Machine-learning estimates, not calculations

Crystal & Space group & Case & Method & Result \\
\hline
wurtzite BeO & P63mc & Sb_Be-F_i pair & surrogate HSE06 & binding energy (positive if they attract) (Sb_Be(-2) + F_i(-3) → Sb_Be–F_i(-5)) 0.34 eV \\
bixbyite In2O3 & - & Hf on In's site next to S on O's site & ML-estimated HSE06 & pair binding energy (Hf_In(+1) + S_O(+4) → Hf_In–S_O(+5)) -1.37 eV \\
rock-salt MgO & - & interstitial Li atom immediately neighbouring a single N atom replacing O & estimated HSE06 & binding energy for all-neutral constituents 4.84 eV \\
zinc-blende AlAs & - & extra, interstitial F atom beside Ga substituting for As & ML-predicted HSE06 & binding energy of the neutral pair 1.22 eV \\
monoclinic HfO2 & - & first-neighbour pair formed by substitutional Mo on the Hf site and interstitial H & ML-HSE06 & charge-conserving binding energy for Mo_Hf(0) + H_i(+1) → Mo_Hf–H_i(+1) 0.05 eV \\
zinc-blende GaAs & - & Na_i defect as a nearest neighbour of La occupying one Ga site & ML-predicted HSE06 & binding energy (positive if they attract) (Fermi level at the valence band's top) 0.15 eV \\
C-type Sc2O3 & - & nearest-neighbor pair of Ca in place of one Sc atom and As substituting for O & surrogate HSE06 & binding energy (positive if they attract) (between neutral defects) 2.48 eV \\
θ-Al2O3 & - & 1NN complex of an extra C atom between lattice sites with Cl on the O sublattice & ML-estimated HSE06 & complex binding energy for total charge +4 -1.34 eV \\
β-Si3N4 & - & As_N-Te_N pair & ML-HSE06 & binding energy (Fermi level at the conduction band's bottom) 0.35 eV \\
alpha-quartz SiO2 & P3221 & F_O substitutional defect in the first coordination shell of a single Sb atom replacing Si & ML-estimated HSE06 & binding energy with the Fermi level at mid-gap 2.08 eV \\
wurtzite GaN & P63mc & first-neighbour pair formed by one B atom in place of a host Ga atom and substitutional La on the Ga site & estimated HSE06 & binding energy (positive if they attract) (B_Ga(0) + La_Ga(0) → B_Ga–La_Ga(0)) 0.57 eV \\
crystalline InGaZnO4, with Ga and Zn ordered in rows & - & Li on Zn's site next to Se on O's site & surrogate HSE06 & binding energy (positive if they attract) (Li_Zn(+1) + Se_O(+2) → Li_Zn–Se_O(+3)) 2.73 eV \\
β-Ga2O3 & - & K_i defect paired with the Mg-on-Ga substitution at nearest-neighbour distance & ML-HSE06 & neutral binding energy 4.07 eV \\
4H-SiC & P63mc & Sb_Si-F_i complex & ML-estimated HSE06 & energy released by the reaction Sb_Si(+1) + F_i(-1) → Sb_Si–F_i(0) 0.6 eV \\
SiGe, ordered as zinc blende (the real alloy is random) & - & Sb_Si-Ta_Ge pair & ML-HSE06 & binding energy (positive if they attract) (Fermi level at the conduction band's bottom) 0.39 eV \\
cubic Y2O3 & Ia-3 & complex of C in place of one O atom and a missing Y atom & ML-HSE06 & binding energy associated with C_O(+4) + v_Y(-3) → C_O–v_Y(+1) 5.34 eV \\
quartz-type GeO2 & - & nearest-neighbour configuration of the Fe_Ge substitutional defect and the V_Ge defect & ML-predicted HSE06 & complex binding energy for total charge -2 1.43 eV \\
In0.5Ga0.5As, with In and Ga in alternate (001) planes (the real alloy is mostly random) & - & Mg replacing a Ga atom paired with a Si_Ga substitution & ML-estimated HSE06 & binding energy (positive if they attract) (between neutral defects) 0.92 eV \\
silicon & - & complex of Au replacing a Si atom and Pd at a Si site & estimated HSE06 & binding energy for Au_Si(0) + Pd_Si(0) → Au_Si–Pd_Si(0) 1.51 eV \\
w-AlN & - & Sc occupying one Al site directly beside La on the Al sublattice & ML-predicted HSE06 & binding energy for La_Al(0) + Sc_Al(0) → La_Al–Sc_Al(0) 0 eV \\
zinc-blende BAs & - & C on B's site next to Ni on B's site & ML-predicted HSE06 & binding energy (positive if they attract) (C_B(+1) + Ni_B(-1) → C_B–Ni_B(0)) 0.69 eV \\
diamond-cubic Ge & Fd-3m & In on Ge's site next to Te on Ge's site & surrogate HSE06 & binding energy (positive if they attract) (In_Ge(-1) + Te_Ge(+2) → In_Ge–Te_Ge(+1)) 0.89 eV \\
cubic diamond (C) & - & carbon atom at an interstitial site paired with a lithium interstitial & ML-HSE06 & energy lowering upon pairing, C_i(-1) + Li_i(0) → C_i–Li_i(-1) 5.38 eV \\
monoclinic ZrO2 & P21/c & interstitial Na next to interstitial O & ML-predicted HSE06 & binding energy (positive if they attract) (Na_i(+1) + O_i(0) → Na_i–O_i(+1)) 0.22 eV \\
ZB InP & - & Mn_i-O_i complex & surrogate HSE06 & complex binding energy with E_F at mid-gap 0.49 eV \\
ZnTe & F-43m & N_Te-Ta_Zn pair & ML-estimated HSE06 & energy gain upon N_Te(-1) + Ta_Zn(-1) → N_Te–Ta_Zn(-2) 0.14 eV \\
hexagonal La2O3 & - & C on O's site next to Sr on La's site & ML-estimated HSE06 & binding energy (positive if they attract) (C_O(-2) + Sr_La(-1) → C_O–Sr_La(-3)) -0.49 eV \\
zircon (ZrSiO4) & - & Ca_Zr-P_O complex & estimated HSE06 & binding energy of the complex formed via Ca_Zr(-2) + P_O(+1) → Ca_Zr–P_O(-1) 1.07 eV \\
HfZrO4 & Pc & Ca atom occupying a Zr site beside a Be_Zr substitution, an ordered alloy & ML-HSE06 & binding energy (positive if they attract) (Fermi level at the host's own trapped hole's level) 1.51 eV \\
rhombohedral perovskite LaAlO3 & - & Ti_La substitutional defect in the first coordination shell of Cl at an interstitial site & ML-HSE06 & binding energy (positive if they attract) (Ti_La(+1) + Cl_i(+2) → Ti_La–Cl_i(+3)) 0.67 eV \\
wurtzite ZnO & - & Sb atom occupying a Zn site paired with interstitial N & ML-HSE06 & pair binding energy at total charge +1 1.4 eV \\
2H-WSe2 & - & I on Se's site next to interstitial C & ML-predicted HSE06 & stabilization energy of the pair in I_Se(+1) + C_i(+2) → I_Se–C_i(+3) -0.89 eV \\